Rough figures, taken from calculations and perturbed at random.

The approximate HSE06 Ec − ε(+3/+2) for the nitrogen–silicon complex (NO–SiGa) in IGZO (InGaZnO4) (P2/m, no. 10, alloy in an ordered configuration) is about 2.41 eV.
Our approximate HSE06 estimate of the Ec − ε(+2/+1) for the gallium–silicon complex (GaIn–SiIn) in cubic indium(III) oxide is about 1.66 eV.
Next is the phosphorus–vacancy complex (PSi–VO) in zircon (ZrSiO4), where approximate HSE06 puts the metastable Ec − ε(-1/-2) at 1.2 eV.
In this work, the segregation energy from bulk In0.5Al0.5P for Sc substituting for Al, Ga or In at the In0.5Al0.5P/In0.5Ga0.5P(001) interface (1.55×10¹⁴/cm²) at the approximate HSE06 level is about 0.0 eV.
For diffusion of interstitial titanium in disilicon dinitride oxide (Si2N2O) (Cmc21, no. 36, orthorhombic, +2 charge state, unpaired electrons: 2), approximate HSE06 gives the migration energy along [0 0 1] as 0.7 eV.
For a system consisting of the Si/amorphous Ti0.50Si0.50 interface (sample 3) with Se in place of Si at site 1 of layer 2 (neighboring atoms: 1 Ti and 4 Si), the approximate r2SCAN (Ansatz, unrelaxed) electron barrier height shift is about 0.1 eV.
As for Al_Si in the film at the a-Ti0.33Si0.67/Si interface (sample 1, site 3, neighbors: 5 Ti, 2 Si), the electron barrier height shift with approximate r2SCAN (VASP, relaxed, force limit: 0.01) comes out at about -0.1 eV.
